Q: What does ML-r2SCAN+rVV10 give for non-crystalline TiO₂–Nb₂O₅ (91.3 mol% TiO₂, 8.7 mol% Nb₂O₅) (remark: a learned potential made the glass)?
A: The density is 4.07 g/cm³.

Q: What does ML-r2SCAN with HSE06's shift give for non-crystalline W₂₄Sb₃₃Se₄₃ (at.%) (remark: a learned potential made the glass; this method failed a lab check)?
A: The predicted Tauc gap is 1.27 eV.

Task: estimate the ML-r2SCAN with HSE06 band edges result for Hf2Ga on InGaP2(001) (remark: this method failed a lab check).
Answer: electron barrier 0.74 eV

Task: estimate the ML-HSE06 with spin–orbit coupling result for the junction between Mg₀.₀₆₂₅Cd₀.₉₃₇₅S and Hg₀.₃₇₅Zn₀.₁₂₅Mg₀.₅S grown on GaAs₀.₆₂₅P₀.₃₇₅(001) (remark: this method failed a lab check).
Answer: electron barrier from the first layer into the second 0.08 eV

Task: estimate the ML-r2SCAN meta-GGA result for strontium lanthanum germanide (Sr₃La₃Ge₄) (Amm2).
Answer: plasma frequency 1.27 eV

Task: estimate the ML-r2SCAN+rVV10 result for ZnAlPSe (Pmn21).
Answer: mean electron effective mass 0.37 m_e

Q: What does ML-r2SCAN meta-GGA give for a neutral N vacancy (V(N)) in gallium zirconium nitride (Ga₂Zr₅N₃) (R3̄m) (nitrogen chemical potential at its upper limit)?
A: The formation energy is 3.98 eV.

Task: estimate the ML-r2SCAN meta-GGA result for the Sc₂Sb–ZnO(0001̄) interface.
Answer: interface energy -5.32 J/m²

Task: estimate the ML-r2SCAN meta-GGA result for indium tin fluoride (InSnF₄) (P1̄).
Answer: mean electron effective mass 0.70 m_e

Q: What does ML-RPBE give for the (001) surface plane of cadmium diarsenide (CdAs₂) (P4₁2₁2)?
A: The adsorption energy of H by RPBE is 0.89 eV.

Q: What does ML-DD-RSH-CAM give for an O vacancy (V(O)) in fergusonite terbium tantalate (remark: further charges may be stable; 4f levels left out)?
A: The transition level above valence band (0/-1) is 5.98 eV.

Q: What does ML-PBEsol with spin–orbit coupling give for ZrNiAl₃ intermetallic (I4mm)?
A: The phonon-limited resistivity at 300 K is 17.3 μΩ cm.